Estimates, from a fitted model

Columns: ML-estimated formation enthalpy [eV/atom]; ML-estimated melting temperature [K]; ML-estimated room-temperature thermal conductivity [W m⁻¹ K⁻¹]; ML-estimated atomic volume [Å³ per atom]
Ba2NbN3: -1.21, 1735, 2.38, 19.9
La2Ti2O2: -2.11, 1926, 6.4, 18.1
P2FeCo: -0.52, 1483, 8.8, 11.7
ScBr3: -1.99, 1009, 1.70, 30
SrLuO3: -3.33, 2316, 3.59, 14.6
KSe3: -0.56, 607, 0.98, 29
Ti2GeCo: -0.58, 1656, 12.2, 14.5
Fm-3m Rb0.8K0.2H: -0.27, 737, 1.87, 26
SrPd3Br14: -0.64, 495, 0.96, 32
SrB2I8: -0.59, 489, 0.62, 39
BiS0.62Se0.38I: -0.38, 804, 0.60, 31
PtS1.88O0.12: -0.35, 1206, 28.6, 18.4
HoO3Pr: -3.83, 2449, 2.07, 14.7
Im-3m TaSi: -0.46, 2365, 26.6, 15.3
F2O11Sr3Yb6: -3.68, 2426, 2.96, 13.9
TmAsPbO6: -2.06, 1507, 4.64, 12.5
Zr5P4O20: -3.29, 2005, 7.8, 12.3
B2Ir: -0.17, 1765, 38.6, 9.1
Al5Rh6: -1.02, 2079, 56, 13.5
TiCo5: -0.18, 1544, 27.3, 11.8
Sr3Bi2: -0.99, 1620, 1.02, 38
TiPt5: -0.54, 1899, 25.0, 15.0
As2Se5: -0.08, 512, 1.33, 27
AuI3: -0.06, 504, 0.71, 38